ML estimates for real and hypothetical materials (not first-principles results):

BP (110) (F-43m) on top of ZnGa2O4 (110) (Fd-3m) by ML-r2SCAN+rVV10 with HSE06 band edges => VBO (film relative to the substrate) 2.96 eV
ZrSnI4 [Cmc2_1] by ML-rev-vdW-DF2 => enthalpy of formation -0.73 eV/atom
RaMgH4 [Cmcm], (001)-oriented surface, from the bulk band edges by ML-HSE06 => valence band maximum below the vacuum level 4.70 eV
B4Ga [Cmc21], (130) surface by ML-r²SCAN => valence band maximum below the vacuum level 4.83 eV
amorphous B0.26Se0.74 by ML-r2SCAN+rVV10 (remark: a learned potential made the glass) => density ρ 3.73 g cm⁻³
MgAg (110) (Pm-3m) on top of TiAlN2 (001) (P4/mmm) [rock salt (100)] by ML-r2SCAN+rVV10 (remark: this method failed a lab check) => work of separation 1.50 J m⁻²
RbGaTe2 [I4/mcm] by ML-r2SCAN+rVV10 => conduction-band effective mass 0.30 m₀
Zr13Mn8Cu2S40 [Cmmm] by ML-r2SCAN+rVV10 => plasma frequency ω_p 0.78 eV
Zn2WSe4 [I-42m] by ML-r2SCAN+rVV10 => shear modulus 18.3 GPa
TiSbO(PO4) [P2_12_12_1] by ML-r2SCAN+U+rVV10 => enthalpy of formation -2.44 eV/atom
ScPt2Zn2In2 [Pnn2] by ML-r²SCAN => shear modulus 34.1 GPa
Bi (0001) deposited on spinel-type ZnAl2O4 (001) by ML-r2SCAN+rVV10 with HSE06 band edges => Schottky barrier Φ_n 2.68 eV
Rh2ZnGa [P6_3/mmc], (11-20)-oriented surface by ML-RPBE => DFT-RPBE OH adsorption energy 0.20 eV
GaF3 [R-3c], H_i center, growth conditions giving the lowest defect formation energy by ML-r2SCAN with HSE06 band edges (remark: further charges may be stable) => E_form (E_F at midgap) 0.27 eV
amorphous La0.86Ti0.14O1.57 by ML-r²SCAN (remark: a learned potential made the glass) => low-frequency dielectric constant 25.9
amorphous Si0.07Sb0.07Te0.43Se0.43 by an ML model of a learned potential => density ρ 4.88 g cm⁻³
YTaFe12SiAs2 [Pmmn] by ML-r²SCAN => bulk modulus B 139 GPa
β-Al1.25Ga0.75O3/β-Al1.5Ga0.5O3, (010) orientation, at the in-plane lattice constant of β-Ga2O3 by an ML model of a dielectric-dependent hybrid with spin–orbit coupling (remark: this method failed a lab check) => VBO (first layer relative to the second layer) 0.07 eV
orthorhombic Al2W3O12 by ML-r2SCAN+U => conduction-band effective mass 8.0 m₀
1L GeS contacted by Td-MoTe2 by ML-r2SCAN+rVV10 => unrelaxed interfacial cleavage energy 0.31 J m⁻²
Ag3Cr on amorphous Al2O3 by ML-r²SCAN (remark: a learned potential made the glass) => work of separation with slabs frozen at the interface geometry 0.76 J m⁻²
CaZrGeO5 [C2/c], (110)-oriented surface, from the bulk band edges by ML-r²SCAN => valence band maximum below the vacuum level 7.53 eV
amorphous Sr0.7Zr0.3O1.3 on InGaSb2 by ML-r2SCAN with hybrid band edges (remark: a learned potential made the glass; this method failed a lab check) => CBO (insulator relative to the semiconductor) 2.52 eV
amorphous SiAlOxNy (Si:Al = 62:38, O:N = 62:38) by ML-r2SCAN+rVV10 (remark: a learned potential made the glass) => Young's modulus 157 GPa